crystal; space group; theory; effective mass of the hole polaron [m_0]
BaSrTeO; R3m; ML-r2SCAN+rVV10 and r2SCAN; 1.49
In7GaAs8; F-43m; ML-r2SCAN+rVV10 and r2SCAN; 0.42
rhombohedral Mg3N2; R-3c, rhombohedral; ML-r2SCAN; 1.90
hexagonal LiTaS2; P63/mmc, hexagonal; ML-r2SCAN; 0.62
triclinic C4H11AuBIN2; P-1, triclinic; ML-r2SCAN; 2.01
K3Y3ZrS8; R-3m; ML-r2SCAN; 1.69
cubic CdBe3Se4; P-43m, cubic; ML-r2SCAN; 0.81
cubic CdAl2O4; Fd-3m, cubic; ML-r2SCAN; 6.5